Q: What does ML-r2SCAN+rVV10 with HSE06 band edges give for a SnS<sub>2</sub>(0001)/TiO<sub>2</sub>(110) [P4<sub>2</sub>/mnm] heterostructure?
A: The valence band offset E<sub>v</sub>(film) − E<sub>v</sub>(substrate) is 0.94 eV.

Q: What does ML-r2SCAN+rVV10 with HSE06 band edges give for an Ar(111)/Si(100) heterostructure, lattice match 2?
A: The valence band offset E<sub>v</sub>(film) − E<sub>v</sub>(substrate) is -5.89 eV.